AgZr4(PO4)6 in P-1 was studied in ML-r²SCAN, where its predicted direct band gap equals 0.5 eV.
HgMgSi$_{2}$As$_{4}$ in P222$_{1}$ was studied in ML-HSE, where its predicted direct band gap equals 1.4 eV.
lithium neodymium beryllium fluoride (LiNdBe$_{2}$F$_{8}$) in P2$_{1}$ was studied in ML-r²SCAN (remark: 4f levels left out), where its predicted direct band gap equals 8.2 eV.
Within ML-HSE, yttrium nickel osmium oxide (Y$_{2}$NiOsO$_{8}$) in P$\bar{1}$ is found to have a predicted direct band gap of 1.2 eV.
Within ML-HSE, Cs$_{2}$WSCl$_{5}$ in I4mm is found to have a predicted direct band gap of 2.2 eV.
Within ML-HSE, lanthanum carbide (La$_{4}$C$_{3}$) in I$\bar{4}$3d is found to have a predicted direct band gap of 0.7 eV.
Cu$_{2}$Ga$_{2}$W$_{3}$MoO$_{16}$ in P1 was studied in ML-HSE, where its predicted direct band gap equals 1.9 eV.
sodium cobalt tantalum oxide (Na$_{2}$Co$_{3}$TaO$_{8}$) in P6$_{3}$mc was studied in ML-r2SCAN+U, where its predicted direct band gap equals 2.3 eV.
Within ML-r²SCAN, Ni5Hg(NO3)(OH)7F4 in P21 is found to have a predicted direct band gap of 1.6 eV.
Within ML-r2SCAN+rVV10, CsRbKPtPb$_{3}$Sb in P2$_{1}$/m is found to have a predicted direct band gap of 0.7 eV.
Within ML-HSE, cesium lanthanum mercury chloride (CsLaHg$_{2}$Cl$_{8}$) in R$\bar{3}$ is found to have a predicted direct band gap of 4.5 eV.
Within ML-HSE, HfSc$_{2}$Ge$_{2}$WN$_{8}$ in I$\bar{4}$2d is found to have a predicted direct band gap of 2.8 eV.
Ga2Ge3As4 in P21 was studied in ML-r²SCAN, where its predicted direct band gap equals 0.8 eV.
Within ML-HSE, LiReF6 in R-3 is found to have a predicted direct band gap of 1.8 eV.
Within ML-HSE, nickel iron chloride (NiFe$_{2}$Cl$_{6}$) in C2/c is found to have a predicted direct band gap of 3.3 eV.
Within ML-r2SCAN+U, triclinic CeK₂TlCl₆ in P1̄, triclinic is found to have a predicted direct band gap of 2.2 eV.
silver carbonate in C2/c was studied in ML-optB86b-vdW, where its predicted direct band gap equals 1.0 eV.
potassium cerium cobalt oxide (K$_{2}$CeCoO$_{4}$) in I$\bar{4}$ was studied in ML-r2SCAN+U, where its predicted direct band gap equals 1.7 eV.
KTlGe$_{2}$S$_{3}$ in P2$_{1}$3 was studied in ML-HSE, where its predicted direct band gap equals 2.8 eV.
Within ML-r²SCAN, Ca$_{9}$As$_{2}$Se$_{6}$ in C2/m is found to have a predicted direct band gap of 1.6 eV.
Na4(NO4)(OH) in P-3m1 was studied in ML-HSE, where its predicted direct band gap equals 3.7 eV.
Within ML-HSE, monoclinic KZn₄B₃O₉ in P2/c, monoclinic is found to have a predicted direct band gap of 4.9 eV.
Within ML-HSE, rubidium lithium lead sulfide (RbLiPbS$_{2}$) in C2/m is found to have a predicted direct band gap of 2.7 eV.
Within ML-HSE, monoclinic SnCaAc₂N₄ in P2₁/m, monoclinic is found to have a predicted direct band gap of 2.0 eV.